TiPd (100) [P4/nmm]
functional: ML-r²SCAN
tensile surface stress averaged over directions: 1.9 N/m

Mg$_{5}$Ir$_{2}$ (110) [C2/c]
functional: ML-r²SCAN
tensile surface stress averaged over directions: 1.0 N/m

CuHg2GaTe4 [I-42m], (001) surface
functional: ML-r2SCAN+rVV10
tensile surface stress averaged over directions: 0.3 N/m

MnInMgF$_{6}$ (2-1-14) [P312]
functional: ML-r2SCAN+U
tensile surface stress averaged over directions: 0.3 N/m

CaMo$_{3}$O$_{10}$ (001) [P2$_{1}$/c]
functional: ML-r²SCAN
tensile surface stress averaged over directions: 0.4 N/m

TlYTe2 [R-3m], (0001) surface
functional: ML-r2SCAN+rVV10
tensile surface stress averaged over directions: 0.2 N/m

V$_{3}$Ni$_{2}$Ru (201) [P2$_{1}$3]
functional: ML-r²SCAN
tensile surface stress averaged over directions: 2.4 N/m

C$_{8}$Li$_{10}$Cl$_{2}$MnN$_{4}$Se$_{2}$ (510) [C2/c]
functional: ML-r2SCAN+rVV10
tensile surface stress averaged over directions: 0.2 N/m

CsGe$_{6}$As$_{6}$ (20-1) [C2/m]
functional: ML-r²SCAN
tensile surface stress averaged over directions: 0.1 N/m

RhZn (231) [Pbam]
functional: ML-r²SCAN
tensile surface stress averaged over directions: 2.4 N/m

scheelite-type LiGdF$_{4}$ (001)
functional: ML-r²SCAN
tensile surface stress averaged over directions: 0.6 N/m

Ti$_{3}$SiC (130) [Cmcm]
functional: ML-r²SCAN
tensile surface stress averaged over directions: 2.2 N/m

Ba$_{6}$Si$_{3}$Te$_{4}$S$_{8}$ (010) [Ama2]
functional: ML-r2SCAN+rVV10
tensile surface stress averaged over directions: 0.2 N/m

AgPbF6 [P-1], (01-1) surface
functional: ML-r²SCAN
tensile surface stress averaged over directions: 0.4 N/m

GeCF [P-3m1], (01-12) surface
functional: ML-r²SCAN
tensile surface stress averaged over directions: -0.1 N/m

Ti3Ge2 [P4/mbm], (100) surface
functional: ML-r²SCAN
tensile surface stress averaged over directions: 1.4 N/m

Sc2Bi2Te3 [Pnnm], (011) surface
functional: ML-r2SCAN+rVV10
tensile surface stress averaged over directions: 0.4 N/m

La$_{3}$Al$_{5}$Zn$_{3}$Sn$_{2}$ (310) [Cmc2$_{1}$]
functional: ML-r²SCAN
tensile surface stress averaged over directions: 1.1 N/m

HC$_{2}$N$_{3}$ (001) [Pnma]
functional: ML-r2SCAN+rVV10
tensile surface stress averaged over directions: -0.2 N/m

(001) Ni$_{3}$SmW$_{2}$ surface [P4mm]
functional: ML-r²SCAN
tensile surface stress averaged over directions: 2.0 N/m

CaIn$_{3}$Au (101) [Pmmm]
functional: ML-r²SCAN
tensile surface stress averaged over directions: 0.7 N/m

Ca$_{2}$Y$_{6}$Hf$_{16}$AlS$_{36}$ (11-2) [Cm]
functional: ML-r²SCAN
tensile surface stress averaged over directions: 0.7 N/m

SrGeC$_{2}$Cl (100) [Fmm2]
functional: ML-r²SCAN
tensile surface stress averaged over directions: 0.1 N/m

tetragonal Rh$_{2}$MnSb (112)
functional: ML-r²SCAN
tensile surface stress averaged over directions: 2.6 N/m